Task: estimate the ML-DFT-r2SCAN result for non-crystalline (Ga2O3)0.541(MgO)0.361(Nb2O5)0.098 (remark: a learned potential made the glass).
Answer: total dielectric constant (electronic + ionic) 12

Q: What does ML-DFT-r2SCAN give for the (0 0 1) face of tetragonal CTaTi [P4_12_12]?
A: The WF is 3.8 eV.

Q: What does ML-DFT-HSE06 give for the (1 1 1) face of tetragonal Bi6P2S3Se14Zn3 [P-4n2] (from the bulk band edges)?
A: The ionization energy is 5.9 eV.

Q: What does ML-r2SCAN+D3 give for non-crystalline La5As34Se61 (at.%) (remark: a learned potential made the glass)?
A: The predicted electronic gap not counting tail states is 1.7 eV.

Q: What does ML-r2SCAN+rVV10 give for non-crystalline (Al2O3)0.307(SrO)0.392(HfO2)0.301 (remark: a learned potential made the glass)?
A: The formation energy is -3.4 eV/atom.

Task: estimate the ML-DFT-HSE06 result for tetragonal Ca5Mg4Nb6O24 [I4_122].
Answer: predicted band-gap energy 4.9 eV

Task: estimate the ML-HSE06+SOC result for InP0.875Sb0.125/In0.9375Al0.0625As0.3125P0.6875 on InP(001) (remark: this method failed a lab check).
Answer: CBO (In0.9375Al0.0625As0.3125P0.6875 relative to InP0.875Sb0.125) 0.0 eV

Task: estimate the ML-DFT-r2SCAN result for monoclinic IrPSb [P2_1/c].
Answer: low-frequency dielectric constant 25

Q: What does ML-r2SCAN with HSE06 band edges give for a N dopant on a S site (N_S) in cubic RuS2 [Pa-3] (in the growth that favours it most) (remark: further charges may be stable)?
A: The defect formation energy at mid-gap is 3.1 eV.

Q: What does ML-DFT-r2SCAN give for Ni3Pd on amorphous Al2O3 (remark: a learned potential made the glass; this method failed a lab check)?
A: The EWF is 4.6 eV.

Q: What does ML-DFT-r2SCAN give for orthorhombic Ge5Nb6Pt [Immm]?
A: The formation energy from the elements is -0.4 eV/atom.

Q: What does ML-RPBE give for the (0 1 0) face of orthorhombic C3Ta2Y [Immm]?
A: The DFT (RPBE) adsorption energy for O* is -0.5 eV.

Q: What does ML-DFT-r2SCAN give for non-crystalline (GeO2)0.558(Al2O3)0.188(Sc2O3)0.11(TiO2)0.143 (remark: a learned potential made the glass)?
A: The predicted band gap including tail states is 3.5 eV.

Q: What does ML-r2SCAN+rVV10 with HSE06 band edges give for Rh(001) deposited on CeO2(111)?
A: The Schottky barrier to the conduction band is 0.9 eV.

Task: estimate the ML-r2SCAN+rVV10 result for tetragonal Br4I2Rb2Te [I4/m].
Answer: hole mass 1.2 m₀

Task: estimate the ML-r2SCAN+rVV10 with HSE06 band edges result for Cu3Au(111)/1L-TiS3 (remark: this method failed a lab check).
Answer: Schottky barrier to the conduction band 0.2 eV

Q: What does ML-r2SCAN+rVV10 with HSE06 band edges give for Cd(10-10)/1L-BiOBr (remark: this method failed a lab check)?
A: The Schottky barrier to the conduction band is -0.4 eV.

Q: What does ML-DFT-r2SCAN give for Fr4ZnSnSb2Te2 [Pccm] (temperature: 300)?
A: The isotope-pure κ_ph at room temperature, averaged over directions (BTE, r2SCAN) is 0.4 W/(m K).

Q: What does ML-DFT-r2SCAN give for a Zr5Pb3/AlN(10-10) stack?
A: The energy per unit interface area is 1.7 J/m^2.

Q: What does ML-r2SCAN+rVV10 give for the neutral Se vacancy (V_Se) in tetragonal ordered Cd0.25Mg0.75Se [P-4m2] (Se-rich)?
A: The energy of formation is 3.5 eV.

Task: estimate the ML-DFT-r2SCAN result for rhombohedral AlCuIn6Sc6Ta [R-3m].
Answer: intraband plasma frequency 2.6 eV

Q: What does ML-GW (G0W0 from r2SCAN) give for trigonal C9GeSi8 [P31m]?
A: The predicted band-gap energy is 3.2 eV.

Task: estimate the ML-DFT-r2SCAN result for monoclinic Bi2IrMgO6 [P2_1/c] (remark: without LO-TO splitting).
Answer: top zone-centre optical mode 634 cm^-1

Q: What does ML-DFT-HSE06 give for non-crystalline (Ta2O5)0.34(Al2O3)0.34(Ga2O3)0.32 (remark: a learned potential made the glass)?
A: The predicted band gap including tail states is 4.9 eV.